Machine-learning estimates, not calculations

ML-r2SCAN meta-GGA gives diffusion of interstitial Ga in C (Fd-3m) (diamond-cubic, neutral) a migration barrier of 3.51 eV.
surrogate HSE06 hybrid DFT gives diffusion of interstitial N in SiO2 (P3_221) (α-quartz, +1 charge state) a migration barrier of 1.59 eV.
ML-estimated r2SCAN meta-GGA predicts that diffusion of interstitial Pt in ordered In0.5Ga0.5As (P-4m2) (ordered zinc-blende, +2 charge state) has a migration barrier of 0.79 eV.
ML-predicted r2SCAN meta-GGA gives Ca migration by the interstitial mechanism in BN (F-43m) (zinc-blende, charge +2) a migration barrier of 2.14 eV.
ML-predicted r2SCAN meta-GGA gives diffusion of interstitial Au in InP (F-43m) (zinc-blende, +1 charge state) a migration barrier of 0.7 eV.
ML-r2SCAN meta-GGA predicts that Lu migration by the vacancy mechanism in Ni (Fm-3m) (fcc, on Ni's site, paired with a vacancy of Ni) has a migration barrier of 1.51 eV.
ML-estimated r2SCAN meta-GGA gives diffusion of interstitial Al in GeO2 (P3_121) (α-quartz, -1 charge state) a migration barrier of 2 eV.
ML-predicted HSE06 hybrid DFT gives the Ta–vacancy pair moving on the Ga sublattice in Ga2O3 (C2/m) (β-phase, -1 charge state) a migration barrier of 2.79 eV.
estimated HSE06 hybrid DFT predicts that diffusion of interstitial Zr in GaN (P6_3mc) (wurtzite, +2 charge state) has a migration barrier of 1.69 eV.
surrogate r2SCAN meta-GGA predicts that diffusion of interstitial Au in BeO (P6_3mc) (wurtzite, +1 charge state) has a migration barrier of 0.77 eV.
estimated r2SCAN meta-GGA gives diffusion of interstitial Cu in La2O3 (P-3m1) (hexagonal, neutral) a migration barrier of 0.45 eV.
ML-r2SCAN meta-GGA predicts that diffusion of interstitial Au in WSe2 (P6_3/mmc) (bulk 2H, +1 charge state) has a migration barrier of 0.73 eV.
estimated r2SCAN meta-GGA predicts that diffusion of interstitial Al in Si2N2O (Cmc2_1) (orthorhombic, neutral) has a migration barrier of 0.77 eV.
ML-predicted r2SCAN meta-GGA predicts that diffusion of interstitial Pt in ZrO2 (P4_2/nmc) (tetragonal, neutral) has a migration barrier of 1.44 eV.
surrogate r2SCAN meta-GGA gives the F–vacancy pair moving on the As sublattice in GaAs (F-43m) (zinc-blende, +3 charge state) a migration barrier of 2.25 eV.
surrogate HSE06 hybrid DFT predicts that diffusion of interstitial Li in ZnS (F-43m) (zinc-blende, +1 charge state) has a migration barrier of 0.57 eV.